A fitted model's guesses:

Compound & Space group & Case & Functional & Remark & Result \\
\hline
(O2)SiF5 & C2 & - & ML-r2SCAN+rVV10 and HSE06 & - & ε_s 5.2 \\
actinium magnesium vanadium oxide Ac2MgVO6 & C222 & - & ML-HSE06 & - & optical permittivity ε_opt 4.5 \\
LiSr3UO6 & R3 & - & ML-r²SCAN & without LO-TO splitting & ω_max(Γ) 639 cm^-1 \\
strontium zirconium ruthenium oxide Sr4ZrRuO8 & Cmmm & - & ML-r2SCAN and HSE06 & - & optical permittivity ε_opt 4.1 \\
tetragonal Si3Ge(112) [diamond structure (110)] on a tetragonal magnesium hydride (100) substrate & - & - & ML-r2SCAN+rVV10 with HSE06 band edges & - & valence band offset ΔE_v (positive if lower in MgH2) 3.1 eV \\
Sr2Mg3Ga intermetallic & R-3m & (01-18) surface & ML-r²SCAN & - & surface energy per unit area 0.7 J m⁻² \\
BiGa on amorphous ZrO2 & - & - & ML-r²SCAN & a learned potential made the glass; this method failed a lab check & effective work function 4.1 eV \\
amorphous silica covered by W3Cu & - & - & ML-r²SCAN & a learned potential made the glass; this method failed a lab check & effective work function 4.1 eV \\
interface of In0.1875Ga0.8125As with Cd0.3125Mg0.6875S0.0625Se0.9375, coherently strained to (001)-oriented InP & - & - & ML-HSE06 + spin-orbit coupling & this method failed a lab check & valence band offset ΔE_v (positive if lower in Cd0.3125Mg0.6875S0.0625Se0.9375) 1.5 eV \\
copper nickel oxide CuNiO2 & Pmna & (001) surface & ML-r2SCAN+U & - & surface energy per unit area 1.0 J m⁻² \\
a-SiZrMgOxNy (Si:Zr:Mg = 55:25:20, O:N = 65:35) & - & - & ML-r²SCAN & a learned potential made the glass & ε_s 11 \\
MgSe/MgSe0.9375Te0.0625 on InP(001) & - & - & ML-HSE06 + spin-orbit coupling & this method failed a lab check & valence band offset ΔE_v (positive if lower in MgSe0.9375Te0.0625) -0.4 eV \\